Estimates, from a fitted model

Table. ML-estimated band gap [eV].
LiSb0.05Bi0.95Se2: 0.31
Li3Sm2H9: 2.91
Cs0.78Rb0.22EuCl3: 2.99
LiBe2InTe4: 2.13
K2CuCl2Br2: 1.84
Pr3Ti2V3O16: 2.65
V2Tl3CuTe12: 0.33
In0.85Al0.15N: 1.46
Cs4CdSb2Cl11.4O0.6: 2.86
Sr3F3AuSe3: 1.53
RbTaSe2O7: 4.50
Sb2Se1.15S1.85 [Pnma]: 1.38
KAg2Sb0.95Si0.05S3: 2.16
K3Mn4SnO3F9: 4.51
RbGaNi2S4: 1.16
Hf1.8Re1.2Te4Br: 0.56
SrCe2Se4: 1.88
Nb0.9Ta0.1Se2Cl2: 1.33
Mo0.82W0.18S0.07Se1.93: 1.57
Sr1.91Ca0.09NiWO6: 3.16
TmB66: 0.88
Rb2SnBr5.56I0.44: 2.35
LiInSiS4 [Ama2]: 3.60
HgI0.12Cl1.88: 3.93